Y2SnCoS6 [P21/c]
functional: ML-r2SCAN+U and HSE06
high-frequency dielectric constant: 7.42

TePb2Br2 [P-3m1]
functional: ML-r2SCAN meta-GGA
ε_∞ (r2SCAN): 7.62

SrGeSe2 [Pmc21]
functional: ML-r2SCAN and r2SCAN+rVV10
high-frequency dielectric constant: 9.7

WSeO4 [Ima2]
functional: ML-r2SCAN meta-GGA
ε_∞ (r2SCAN): 5.28

ZrTaSbO6 [Cc]
functional: ML-r2SCANh
high-frequency dielectric constant: 4.79

SrHg3Ti4O12 [Im-3]
functional: ML-r2SCAN meta-GGA
high-frequency dielectric constant: 7.16

RhIr(BO3)2 [R-3]
functional: ML-HSE06 hybrid DFT
high-frequency dielectric constant: 5.31

LiCrTc2O6 [R3]
functional: ML-r2SCAN meta-GGA
ε_∞ (r2SCAN): 8.8

La3MnGaTe7 [P63]
functional: ML-r2SCAN+rVV10 and HSE06
high-frequency dielectric constant: 9.1

CaNi2MgF8 [I-4]
functional: ML-HSE06 hybrid DFT
high-frequency dielectric constant: 2.24

CsK2Sc(PO4)2 [P-3m1]
functional: ML-r2SCAN meta-GGA
ε_∞ (r2SCAN): 2.79

Cs2LiZn3GaAs8 [Ibam]
functional: ML-r2SCAN meta-GGA
high-frequency dielectric constant: 9.0

MgSnN2 [I-42d]
functional: ML-r2SCANh
high-frequency dielectric constant: 5.31

Cu2MgTiO4 [P2/m]
functional: ML-HSE06, on the structure from r2SCAN+U
high-frequency dielectric constant: 5.31

Ba4VInO8 [Cmmm]
functional: ML-HSE06 hybrid DFT
high-frequency dielectric constant: 4.32

FePtNbO6 [I4mm]
functional: ML-HSE06 hybrid DFT
high-frequency dielectric constant: 6.66

TiSn15S32 [R-3m]
functional: ML-HSE06 hybrid DFT
high-frequency dielectric constant: 6.70

Cr2Fe5MoO11 [R-3]
functional: ML-r2SCAN+U and HSE06
high-frequency dielectric constant: 6.33

RbKAgO(NO3) [P2]
functional: ML-r2SCAN meta-GGA
ε_∞ (r2SCAN): 2.94

YHfF7 [P21]
functional: ML-r2SCAN meta-GGA
high-frequency dielectric constant: 2.17

Ge5Te2S8 [I-4]
functional: ML-HSE06 hybrid DFT
high-frequency dielectric constant: 5.45

Cs2Cd2Po2S [C2/m]
functional: ML-r2SCAN meta-GGA
ε_∞ (r2SCAN): 5.84

CdBi2F12 [P-1]
functional: ML-r2SCAN and r2SCAN+rVV10
high-frequency dielectric constant: 2.52

CuAlCOI4 [P-1]
functional: ML-r2SCAN and r2SCAN+rVV10
high-frequency dielectric constant: 3.58